Predictions of a model fitted to DFT for possibly hypothetical materials.

At the ML model of a learned potential level, melt-quenched amorphous Y0.44Sc0.3Si0.26O1.63 shows a dens. of 4.16 g/cm3.

According to ML-r2SCAN+U and HSE06, Y5Mo2S12 (Pmn21, no. 31) has an ε(0) of 17.1.

At the ML-r2SCAN+rVV10 with HSE06 band edges level, single-layer HfSe2 contacted by Ni(111) (remark: this method failed a lab check) shows a φBn of 0.23 eV.

At the ML-HSE06 + spin-orbit coupling level, the junction between GaAsP (P fraction 0.0625) and In0.4375Al0.125Ga0.4375P grown on GaAs(001) (remark: this method failed a lab check) shows a CBM of the second layer relative to the first layer of 0.25 eV.